Output of a DFT surrogate for possibly hypothetical materials (not calculations).

Compound & Symmetry & Theory & Result \\
\hline
Hf8Zr3Ta5Al12 & P6mm & ML-r2SCAN, quasi-harmonic to first order & direction-averaged linear expansion coefficient αL(300 K) computed with the r2SCAN functional 7.3 ppm/K \\
NiRe2O8 (nickel perrhenate) & C2/m & ML-r2SCAN+U & direction-averaged coefficient of linear thermal expansion (CLTE) at room temperature 16.5 ppm/K \\
ZnGa3 & I4/m & ML-DFT-r2SCAN & direction-averaged coefficient of linear thermal expansion (CLTE) at room temperature 25.6 ppm/K \\
Ca3Si4 & P6_3/m & ML-DFT-r2SCAN & direction-averaged coefficient of linear thermal expansion (CLTE) at room temperature 11.9 ppm/K \\
SrAs2O4 & Pbcm & ML-r2SCAN, quasi-harmonic to first order & direction-averaged linear expansion coefficient αL(300 K) computed with the r2SCAN functional 14.6 ppm/K \\
Zn4PtO5 & P4_2/m & ML-r2SCAN, quasi-harmonic to first order & direction-averaged linear expansion coefficient αL(300 K) computed with the r2SCAN functional 4.6 ppm/K \\
V2Zn3NiGe3O12 & P-1 & ML-DFT-r2SCAN & direction-averaged coefficient of linear thermal expansion (CLTE) at room temperature 6.3 ppm/K \\
Pb3V2O8 & Cmc21 & ML-r2SCAN+U & direction-averaged coefficient of linear thermal expansion (CLTE) at room temperature 10.7 ppm/K \\